Estimated by a model fitted to DFT

| formula | symmetry | case | method | remark | result |
|---|---|---|---|---|---|
| rock-salt MgO | - | vacancy-mediated Ba_Mg (V_Mg partner) in the -2 charge state | estimated r2SCAN | - | migration barrier 2.65 eV |
| ZnTe | - | Te-site Si with an adjacent Te vacancy [-2], zinc-blende | ML-predicted r2SCAN | - | activation energy for migration 2.11 eV |
| 4H-silicon carbide | - | vanadium atom occupying a silicon lattice site adjacent to a gold atom occupying a silicon lattice site | surrogate HSE06 | - | E_b for Au_Si^{0} + vanadium_Si^{+1} ⇌ (Au_Si-vanadium_Si)^{+1} (energy cost of separating the pair) 0.38 eV |
| monoclinic HfO2 | - | substitutional B on the Hf site next to an empty O lattice site | surrogate HSE06 | - | neutral-state association energy 4.14 eV |
| Sc2O3 | Ia-3 | interstitial Nb atoms [+5], bixbyite | surrogate HSE06 | - | migration barrier 2.47 eV |
| In0.5Ga0.5As, with In and Ga in alternate (001) planes (the real alloy is mostly random) | - | Re_Ga substitutional defect and substitutional Mn on the Ga site on neighbouring sites | estimated HSE06 | - | energy gain upon Mn_Ga(-1) + Re_Ga(+1) → Mn_Ga–Re_Ga(0) 0.48 eV |
| wurtzite GaN | P63mc | hafnium substituting for gallium next to a V_N vacancy | ML-HSE06 | shallow levels aren't counted | charge transition level (+2/+1) below the conduction band minimum 1.06 eV |
| germanium | - | complex of C at a Ge site and Ca at a Ge site | ML-predicted HSE06 | - | binding energy (positive if they attract) (C_Ge(0) + Ca_Ge(-2) → C_Ge–Ca_Ge(-2)) 0.94 eV |
| α-Al2O3 | - | Sb on the Al site paired with a Al vacancy in charge state -1 | ML-predicted HSE06 | - | migration enthalpy 2.59 eV |
| Si-I | - | interstitial Co next to a N interstitial | surrogate HSE06 | shallow levels aren't counted | ε(+1/0) referenced to the valence band edge 0.19 eV |
| rutile SnO2 | - | complex of tantalum in place of one tin atom and an extra, interstitial fluorine atom | estimated HSE06 | - | binding energy for Ta_Sn(+1) + F_i(0) → Ta_Sn–F_i(+1) 0.38 eV |
| β-Ga2O3 | - | Fe_i defect with Ti occupying one Ga site as its nearest neighbour | ML-estimated HSE06 | shallow levels aren't counted | ε(+2/+1) above the valence band maximum 2.92 eV |
| HfSiO4 | I41/amd | Be on Si's site next to Ga on Hf's site | ML-predicted HSE06 | - | fixed-charge binding energy (q = -3) -0.57 eV |
| Hf0.5Zr0.5O2 in hafnia's polar orthorhombic form, with Hf and Zr in alternate (001) planes | - | P_O-Ta_Hf complex | ML-predicted HSE06 | - | Fermi-level-dependent binding energy at the host's own trapped hole's level -0.62 eV |
| zinc-blende InP | F-43m | Se on P's site next to interstitial C | ML-predicted HSE06 | shallow levels aren't counted | transition level above valence band (+2/+1) 0.12 eV |
| zircon (ZrSiO4) | - | C-on-O substitution adjacent to N substituting for O | ML-HSE06 | - | binding energy (positive if they attract) (C_O(+2) + N_O(0) → C_O–N_O(+2)) 3.65 eV |
| α-quartz SiO2 | - | aluminum in place of one silicon atom next to interstitial carbon | surrogate HSE06 | shallow levels aren't counted | transition level below conduction band (-1/-3) 1.24 eV |
| zinc-blende ZnS | F-43m | complex of silicon substituting for zinc and an O_i interstitial | surrogate HSE06 | - | binding energy (attraction positive) for Si_Zn(0) + O_i(-2) → Si_Zn–O_i(-2) 0.66 eV |
| Cu2O | Pn-3m | nearest-neighbor pair of P substituting for Cu and F substituting for O | surrogate HSE06 | - | binding energy (positive if they attract) (F_O(0) + P_Cu(+1) → F_O–P_Cu(+1)) 1.53 eV |
| zinc-blende SiGe | - | single Pt atom replacing Si next to substitutional Pd on the Ge site, an ordered alloy | ML-estimated HSE06 | shallow levels aren't counted | depth of the -1/-2 level below the CBM 0.27 eV |
| antiferrodistortive SrTiO3 | - | cadmium substituting for titanium paired with a vacancy on the strontium site | ML-predicted HSE06 | - | binding energy (positive if they attract) (Cd_Ti(0) + v_Sr(-2) → Cd_Ti–v_Sr(-2)) 0.4 eV |
| crystalline InGaZnO4, with Ga and Zn ordered in rows | - | complex of In substituting for Zn and P substituting for Zn | estimated HSE06 | - | binding energy (positive if they attract) (In_Zn(+1) + P_Zn(+3) → In_Zn–P_Zn(+4)) -0.99 eV |
| 2H-WSe2 | P63/mmc | Mg on W's site next to interstitial Cu | ML-estimated HSE06 | - | binding energy of the pair in charge state -2 1.44 eV |
| cubic GaAs | - | complex of Si substituting for As and C on the Ga sublattice at nearest-neighbour separation | surrogate HSE06 | - | binding energy in the neutral charge state 2.22 eV |